Surrogate-model predictions

[ML-predicted r2SCAN+rVV10] orthorhombic niobium monoboride (010)/rhombohedral ZnPtF6 (01-12) junction (remark: this method failed a lab check: work of separation): work of separation = 4.83 J/m²
[ML-predicted r2SCAN+rVV10] orthorhombic Sr2SnS4 (010)/rock-salt potassium iodide (110) junction: work of separation = 0.36 J/m²
[ML-predicted r2SCAN+rVV10] fcc copper (100)/hexagonal Nb2AlC (0001) junction: work of separation = 4.22 J/m²
[ML-predicted r2SCAN+rVV10] hexagonal lead iodide (0001) [4H polytype]/orthorhombic Sr3As4 (010) junction: work of separation = 0.29 J/m²
[ML-predicted r2SCAN+rVV10] zinc (0001)/ditantalum boride (101) (CuAl2 structure) (remark: this method has passed no lab check, and failed one on pairs that react): work of separation = 3.23 J/m²
[ML-predicted r2SCAN+rVV10] tetragonal germanium dioxide (110)/titanium dioxide (100) (P42/mnm) junction: work of separation = 0.5 J/m²
[ML-predicted r2SCAN+rVV10] CsCl-type thorium monotelluride (110)/C49 zirconium disilicide (010) junction: work of separation = 2.65 J/m²
[ML-predicted r2SCAN+rVV10] tetragonal pentamolybdenum trisilicide (100)/CsCl-type SmRh (100) junction: work of separation = 4.52 J/m²
[ML-predicted r2SCAN+rVV10] cubic LaPt2 (110)/cubic Nb3Al2C (110) junction: work of separation = 3.59 J/m²
[ML-predicted r2SCAN+rVV10] Pm-3m ScAl3(111) on P6/mmm NdGa2(0001): work of separation = 2.34 J/m²
[ML-predicted r2SCAN+rVV10] 413 MAX phase AlTi4N3 (0001)/double perovskite tricalcium tungstate (001) junction (remark: this method failed a lab check: work of separation): work of separation = 2.55 J/m²
[ML-predicted r2SCAN+rVV10] hexagonal carbon (0001)/tetragonal SmSF (001) junction (remark: this method failed a lab check: work of separation): work of separation = 0.26 J/m²
[ML-predicted r2SCAN+rVV10] cubic iron (110)/trigonal CaZn2P2 (10-11) junction (remark: this method failed a lab check: work of separation): work of separation = 2.24 J/m²
[ML-predicted r2SCAN+rVV10] P63/mmc Ta2AlC(0001) on I4/mmm Cs2HgO2(110) (remark: this method failed a lab check: work of separation): work of separation = 2.64 J/m²
[ML-predicted r2SCAN+rVV10] cubic potassium hexachlorostannate (110)/cubic boron arsenide (110) junction: work of separation = 0.47 J/m²
[ML-predicted r2SCAN+rVV10] Im-3m K(111) on I4/mcm Ta2Ni(211): work of separation = 1.13 J/m²
[ML-predicted r2SCAN+rVV10] fcc copper (111)/cubic cesium hydride (100) junction (remark: this method failed a lab check: work of separation): work of separation = 0.91 J/m²
[ML-predicted r2SCAN+rVV10] P-3m1 Ta2C(10-10) on R-3 MnTiO3(10-14) (remark: this method failed a lab check: work of separation): work of separation = 2.62 J/m²
[ML-predicted r2SCAN+rVV10] body-centered tetragonal indium (001)/hexagonal titanium (0001) junction: work of separation = 2.73 J/m²
[ML-predicted r2SCAN+rVV10] hexagonal aluminum nitride (10-10)/spinel zinc rhodium oxide (111) junction: work of separation = 2.98 J/m²
[ML-predicted r2SCAN+rVV10] cubic hafnium carbide (100)/fluorite-type PtIn2 (111) junction: work of separation = 1.34 J/m²
[ML-predicted r2SCAN+rVV10] tetragonal niobium tetratelluride (110)/tetragonal zinc fluoride (100) junction (remark: this method failed a lab check: work of separation): work of separation = 0.29 J/m²
[ML-predicted r2SCAN+rVV10] B2 YAg (111)/orthorhombic V3B4 (110) junction: work of separation = 3.01 J/m²
[ML-predicted r2SCAN+rVV10] Pm-3n Mo3Si(100) on Pnma MoGe2(101): work of separation = 3.88 J/m²